Surrogate-model predictions

monoclinic HfO2 (space group P21/c), B at a Hf site paired with Te replacing an O atom by ML-predicted HSE06 → binding energy (positive if they attract) (B_Hf(-3) + Te_O(0) → B_Hf–Te_O(-3)) 2.35 eV
3C-SiC, O interstitial beside N on the C site by ML-estimated HSE06 → fixed-charge binding energy (q = +1) 0.3 eV
bixbyite Sc2O3, Mo_int, q = +3 by ML-estimated HSE06 → migration barrier 2.33 eV
beta-Ga2O3 (space group C2/m), Cd_Ga-Re_Ga pair by surrogate HSE06 (remark: shallow levels aren't counted) → thermodynamic +1/0 level above the valence band 2.89 eV
crystalline InGaZnO4, with Ga and Zn ordered in rows, Zr on Zn's site next to interstitial F by estimated HSE06 → complex binding energy, Zr_Zn(+2) + F_i(0) → Zr_Zn–F_i(+2) 0.41 eV
α-Al2O3, V_Al vacancy paired with a Ni interstitial by estimated HSE06 (remark: shallow levels aren't counted) → location of ε(-1/-2) above the valence band edge 4.35 eV
fluorite CaF2, mobile interstitial Co carrying total charge 0 by ML-predicted HSE06 → kinetic barrier to long-range diffusion 1.05 eV
wurtzite ZnO, complex of C on the O sublattice and substitutional Ge on the Zn site at nearest-neighbour separation by ML-HSE06 (remark: shallow levels aren't counted) → +1/0 charge-state transition energy above the VBM 2.3 eV